Values estimated by a neural network for real and hypothetical materials (not calculations):

compound, symmetry, theory, C12 [GPa]
HfPaSn2Rh4, Fm-3m, ML-r²SCAN, 155
rhombohedral Ba3PaAg2Pt2O11, R-3m, ML-r²SCAN, 92
AlIr3, Cmmm, ML-r²SCAN, 220
trigonal Ba14Ta6Cu7Re7O43, P-3m1, ML-r²SCAN, 99
tetragonal YPdMgSi2, I-4m2, ML-r²SCAN, 62
tetragonal YRh3Pt, I4mm, ML-r²SCAN, 143
trigonal La6HfIn4Se3S, P-31m, ML-r²SCAN+rVV10, 40
monoclinic TaP, C2/m, ML-r²SCAN, 136
orthorhombic Ca2Mg5Ag3, Cmc21, ML-r²SCAN, 36
tetragonal LaZn2Ni2, P4mm, ML-r²SCAN, 66
LaCu2Lu2O4S2, I4/mmm, ML-r²SCAN+rVV10, 89
tetragonal Mg3Pd2B2N3, I4/mmm, ML-r²SCAN, 138